Crystal	Symmetry	Case	Theory	Remark	Result
monoclinic Br₄CsInRb₂	P2/m	-	ML-r2SCAN+rVV10	-	formation energy per atom -1.66 eV/atom
AlAs0.9375Sb0.0625/Al0.6875Ga0.3125As0.625P0.375 on In0.6875Al0.3125As(001)	-	-	ML-HSE06 + SOC	this method failed a lab check	electron barrier from AlAs₀.₉₃₇₅Sb₀.₀₆₂₅ into Al₀.₆₈₇₅Ga₀.₃₁₂₅As₀.₆₂₅P₀.₃₇₅ -0.09 eV
a-Sm₀.₇Al₀.₃O₁.₅/4H-SiC gate stack	-	-	ML-r2SCAN with hybrid band edges	a learned potential made the glass; this method failed a lab check; 4f levels left out	electron barrier from 4H-SiC into Sm₀.₇Al₀.₃O₁.₅ 0.34 eV
crystalline TaZrN2 on amorphous SiO2	-	-	ML-r2SCAN meta-GGA	a learned potential made the glass	work of separation W_sep without relaxation 0.64 J/m^2
monoclinic GeO₆Si₂(110) surface	C2/c	-	ML-r2SCAN+rVV10	-	E_vac − E_VBM 8.02 eV
KNi2CoO4	Cmmm	-	ML-r2SCAN+U	-	conduction-band effective mass 1.76 mₑ
Pb(111)/1L-SnS₂ contact	-	-	ML-r2SCAN+rVV10	-	ideal work of separation (unrelaxed) 0.50 J/m^2
monoclinic Ca₄N₄Si	P2₁/c	Sb substituting for Si	ML-r2SCAN with HSE06 band edges	further charges may be stable	donor level (+/0) above Ev 2.23 eV
AgZn/AlN(0001)	-	-	ML-r2SCAN meta-GGA	-	interfacial energy 1.78 J/m^2
metallic rhodium	-	Ni at infinite dilution	ML-r2SCAN meta-GGA	-	solution enthalpy referenced to the pure solute element 0.16 eV
ScGa2 on α-Ga2O3(0001)	-	-	ML-r2SCAN with HSE06 band edges	this method failed a lab check	n-type Schottky barrier 0.07 eV
monoclinic Ag₁₅In₂Mg₅Sn₃(010) surface	P2₁/m	-	ML-r2SCAN+rVV10	-	WF 4.34 eV
tetragonal Al₂B₈Ba₄Br₃NaO₁₈(001) surface	P4₂nm	-	ML-r2SCAN meta-GGA	-	specific surface energy 0.43 J/m^2
Sr2Ti6Al16AgIr4O3	P63mc	-	ML-r2SCAN meta-GGA	-	shear modulus of elasticity 86 GPa
MoW gate electrode on a-Al₂O₃	-	-	ML-r2SCAN meta-GGA	a learned potential made the glass	work of separation W_sep without relaxation 2.34 J/m^2
amorphous Y₂O₃-doped GeO₂ (8.7 mol% Y₂O₃)	-	-	an ML model of a learned potential	-	density ρ 3.65 g/cm^3
monoclinic Br₂In₃Y₂	P2₁/m	-	ML-r2SCAN+D4	-	shear modulus of elasticity 17.4 GPa
monoclinic Cu₈GdLa₃O₁₆Tm₃Y	C2/m	-	ML-HSE06 hybrid DFT	4f levels left out	predicted band-gap energy 3.79 eV
orthorhombic strontium carbodiimide(010) surface	Pnnm	from the bulk band edges	ML-HSE06 hybrid DFT	-	E_vac − E_VBM 5.09 eV
monoclinic Pd₂Te₆Ti	C2/m	-	ML-r2SCAN+rVV10	-	K0 40.9 GPa
Sn(101)/1L-ZrNCl contact	-	-	ML-r2SCAN+rVV10 with HSE06 band edges	this method failed a lab check	n-type Schottky barrier 0.18 eV
hexagonal AlCa₆N₅	P6₃/mcm	neutral missing N atom, N-rich	ML-r2SCAN meta-GGA	-	energy of formation 2.09 eV
orthorhombic HfLaN₃Pt	Imm2	-	ML-r2SCAN meta-GGA	-	predicted band-gap energy 0.00 eV
A15 wolfram	-	Mn at infinite dilution	ML-r2SCAN meta-GGA	-	solution enthalpy referenced to the pure solute element 0.48 eV